Surrogate-model predictions

According to ML-r²SCAN+rVV10, a MgPd(111)/PdHg(110) stack has a work of separation of 2.41 J/m².
At the ML-r²SCAN+rVV10 level, a CaAgP(0001)/platinum(II) sulfide (100) stack shows a work of separation of 1.98 J/m².
At the ML-r²SCAN+rVV10 level, Fm-3m HfB12(110) on Im-3m Mo(110) shows a work of separation of 5.64 J/m².
At the ML-r²SCAN+rVV10 level, a Nb₂₁S₈(100)/terbium nitride (100) stack (remark: this method failed a lab check: work of separation) shows a work of separation of 2.45 J/m².
According to ML-r²SCAN+rVV10, a TiW(110) [bcc (110)]/magnesium chloride (0001) stack (remark: this method failed a lab check: work of separation) has a work of separation of 0.26 J/m².
At the ML-r²SCAN+rVV10 level, Fm-3m LaTe(100) on P63/mcm Hf5Si3(10-10) shows a work of separation of 2.03 J/m².
At the ML-r²SCAN+rVV10 level, a Co₂FeGa(100)/tetragonal germanium dioxide (100) stack (remark: this method failed a lab check: work of separation) shows a work of separation of 1.52 J/m².
At the ML-r²SCAN+rVV10 level, P63/mmc Ru(10-10) on P-3m1 BaMg2Bi2(0001) (remark: this method failed a lab check: work of separation) shows a work of separation of 2.49 J/m².
According to ML-r²SCAN+rVV10, a CdZnTe₂(112) [zincblende (110)]/thallium(III) fluoride (010) stack has a work of separation of 0.75 J/m².
At the ML-r²SCAN+rVV10 level, a niobium diselenide (0001)/Ni₃Sn₄(001) stack shows a work of separation of 1.16 J/m².
At the ML-r²SCAN+rVV10 level, a Nb₃B₄(001)/Ta₃Al₂C(100) stack shows a work of separation of 5.26 J/m².
According to ML-r²SCAN+rVV10, a wurtzite copper(I) iodide (10-10)/strontium fluoride (111) stack has a work of separation of 0.28 J/m².
At the ML-r²SCAN+rVV10 level, a Ti₂GaC(10-10)/boron phosphide (100) stack (remark: this method failed a lab check: work of separation) shows a work of separation of 2.79 J/m².
At the ML-r²SCAN+rVV10 level, a Ga₃PO₇(11-20)/strontium indate (001) stack shows a work of separation of 2.28 J/m².
At the ML-r²SCAN+rVV10 level, a niobium-tin(110)/potassium bismuthide (0001) stack (remark: this method failed a lab check: work of separation) shows a work of separation of 0.94 J/m².
At the ML-r²SCAN+rVV10 level, a ZrRh₃(110)/cubic lanthanum aluminate (110) stack (remark: this method failed a lab check: work of separation) shows a work of separation of 2.2 J/m².
At the ML-r²SCAN+rVV10 level, P6/mmm YB2(10-11) on Pm-3m TlCl(110) (remark: this method failed a lab check: work of separation) shows a work of separation of 1.07 J/m².
According to ML-r²SCAN+rVV10, a PrCd(111)/magnesium chloride (0001) stack (remark: this method failed a lab check: work of separation) has a work of separation of 0.29 J/m².
According to ML-r²SCAN+rVV10, a Hf₅Te₄(110)/iron monosilicide (110) stack (remark: this method failed a lab check: work of separation) has a work of separation of 1.81 J/m².
At the ML-r²SCAN+rVV10 level, Ti(0001) on Ta2B(101) (CuAl2 structure) (remark: this method has passed no lab check, and failed one on pairs that react) shows a work of separation of 4.78 J/m².
According to ML-r²SCAN+rVV10, a BaNbO₃(110)/Pd₃Sn(111) stack has a work of separation of 1.21 J/m².
According to ML-r²SCAN+rVV10, a vanadium aluminum carbide (0001)/ErMg(100) stack has a work of separation of 3.16 J/m².
According to ML-r²SCAN+rVV10, a LaCu₂(10-11)/Mn₂Au(103) stack has a work of separation of 2.3 J/m².
According to ML-r²SCAN+rVV10, a palladium(110)/Ca₃SiO(100) stack (remark: this method failed a lab check: work of separation) has a work of separation of 2.9 J/m².
According to ML-r²SCAN+rVV10, a Nb₃Te(100)/LaAsTe(001) stack (remark: this method failed a lab check: work of separation) has a work of separation of 1.82 J/m².
At the ML-r²SCAN+rVV10 level, a pentavanadium trisilicide (110)/Ca₃SnO(100) stack (remark: this method failed a lab check: work of separation) shows a work of separation of 1.59 J/m².
At the ML-r²SCAN+rVV10 level, yttrium(0001) on yttrium monosilicide (010) (remark: this method has passed no lab check, and failed one on pairs that react) shows a work of separation of 1.87 J/m².
At the ML-r²SCAN+rVV10 level, a CZTS(100)/silver chloride (100) stack shows a work of separation of 0.64 J/m².
At the ML-r²SCAN+rVV10 level, CuAu(101) on graphite-type carbon(0001) (remark: this method failed its lab check) shows a work of separation of 0.45 J/m².
According to ML-r²SCAN+rVV10, a SrCaGe(001)/scandium(III) sulfide (001) stack has a work of separation of 1.06 J/m².
According to ML-r²SCAN+rVV10, a niobium-tin(111)/zirconium disulfide (0001) stack (remark: this method failed a lab check: work of separation) has a work of separation of 1.91 J/m².
According to ML-r²SCAN+rVV10, a magnesium fluoride (110)/hexagonal silicon nitride (11-20) stack has a work of separation of 1.64 J/m².